Values estimated by a neural network for known or invented materials (not simulated directly)

* BaSrCu4O8 in Cmmm, no. 65, temperature: 300: ML-r2SCAN mean κ_lat at 300 K with no phonon–isotope scattering (r2SCAN phonon BTE) 11 W/(m·K)
* Sr18SnPb2O24 in P-1, no. 2, temperature: 300: ML-r2SCAN mean κ_lat at 300 K with no phonon–isotope scattering (r2SCAN phonon BTE) 3 W/(m·K)
* In3AsS3 in Cm, no. 8, for T = 300 K: ML-r2SCAN+rVV10 lattice thermal conductivity κ_pure of isotopically pure material 2.5 W/(m·K)
* SrYCuSe2S in Cmcm, no. 63, for T = 300 K: ML-r2SCAN lattice thermal conductivity κ_pure of isotopically pure material 2.3 W/(m·K)
* KCaRhH6 in F-43m: ML-r2SCAN+rVV10 mean κ_lat at 300 K with no phonon–isotope scattering (r2SCAN phonon BTE) 9 W/(m·K)
* Zn3BeSe4 in R3m, no. 160, for T = 300 K: ML-r2SCAN lattice thermal conductivity κ_pure of isotopically pure material 16 W/(m·K)
* LaPtSb in F-43m, temperature: 300: ML-r2SCAN mean κ_lat at 300 K with no phonon–isotope scattering (r2SCAN phonon BTE) 1.3 W/(m·K)
* Sb2O5 in P212121, no. 19, for T = 300 K: ML-r2SCAN lattice thermal conductivity κ_pure of isotopically pure material 6 W/(m·K)
* SrPbHf2Ge3O12 in P212121, no. 19, temperature: 300: ML-r2SCAN mean κ_lat at 300 K with no phonon–isotope scattering (r2SCAN phonon BTE) 0.9 W/(m·K)
* Ba2CaTiO6 in C2/m, at 300 K: ML-r2SCAN lattice thermal conductivity κ_pure of isotopically pure material 1.9 W/(m·K)
* LaNd3Tm4Te4O8 in P-1, no. 2: ML-r2SCAN mean κ_lat at 300 K with no phonon–isotope scattering (r2SCAN phonon BTE) 4 W/(m·K)
* NbHg9Mo2S12 in P1, no. 1: ML-r2SCAN mean κ_lat at 300 K with no phonon–isotope scattering (r2SCAN phonon BTE) 0.4 W/(m·K)